Estimated by a model fitted to DFT

* Si-I, first-neighbour pair formed by Ge substituting for Si and Pd occupying one Si site: ML-HSE06 defect-pair binding energy for Ge_Si(0) + Pd_Si(+2) → Ge_Si–Pd_Si(+2) 0.04 eV
* wurtzite GaN (P63mc), one I atom in place of a host N atom next to As occupying one N site: ML-estimated HSE06 neutral binding energy 0.18 eV